Surrogate-model predictions

crystal & space group & case & theory & remark & result \\
\hline
4H-SiC & P6$_{3}$mc, No. 186 & (F$_\text{C}$–F$_\text{C}$) defect complex & surrogate hybrid DFT (HSE06) & - & binding energy (positive if they attract) (F_C(-1) + F_C(0) → F_C–F_C(-1)) 2.27 eV \\
rutile GeO2 & P42/mnm & La on Ge's site next to Ti on Ge's site & estimated hybrid DFT (HSE06) & shallow levels aren't counted & transition level above valence band (+2/+1) 0.01 eV \\
wurtzite GaN & P6$_{3}$mc, No. 186 & (F$_\text{N}$–As$_\text{N}$) defect complex & surrogate hybrid DFT (HSE06) & shallow levels aren't counted & transition level above valence band (+2/0) 2.37 eV \\
wurtzite ZnO & P63mc & Ca on Zn's site next to N on O's site & surrogate hybrid DFT (HSE06) & - & binding energy (positive if they attract) (Ca_Zn(0) + N_O(0) → Ca_Zn–N_O(0)) 0.08 eV \\
α-Al$_{2}$O$_{3}$ & - & (Li$_\text{Al}$–C$_\text{Al}$) defect complex & ML-estimated hybrid DFT (HSE06) & shallow levels aren't counted & transition level above valence band (+3/+2) 0.19 eV \\
B1 MgO & - & (Nb$_\text{Mg}$–Cu$_\text{Mg}$) defect complex & ML-estimated hybrid DFT (HSE06) & shallow levels aren't counted & transition level below conduction band (+2/+1) 3.43 eV \\
Ga2O3 & C2/m & W migration by the interstitial mechanism, β-phase, charge +3 & ML-predicted DFT (r2SCAN) & - & migration barrier 1.39 eV \\
zinc-blende GaAs & - & (Mo$_\text{Ga}$–In$_\text{Ga}$) defect complex & estimated hybrid DFT (HSE06) & - & binding energy (positive if they attract) (In_Ga(0) + Mo_Ga(+1) → In_Ga–Mo_Ga(+1)) 0.05 eV \\
orthorhombic HfO$_{2}$ & Pca2$_{1}$, No. 29 & (O$_\text{Hf}$–La$_\text{Hf}$) defect complex & estimated hybrid DFT (HSE06) & shallow levels aren't counted & transition level above valence band (+1/0) 1.29 eV \\
cubic Sc$_{2}$O$_{3}$ & - & (Cr$_\text{i}$–Al$_\text{Sc}$) defect complex & ML-hybrid DFT (HSE06) & shallow levels aren't counted & transition level above valence band (0/-1) 5.25 eV \\
zinc-blende CdTe & F-43m, No. 216 & (K$_\text{i}$–S$_\text{Te}$) defect complex & ML-estimated hybrid DFT (HSE06) & - & binding energy (positive if they attract) (Fermi level at the valence band's top) 0.07 eV \\
tetragonal SnO$_{2}$ & P4$_{2}$/mnm, No. 136 & interstitial Hf diffusion, rutile, charge state +2 & ML-estimated DFT (r2SCAN) & - & migration barrier 1.73 eV \\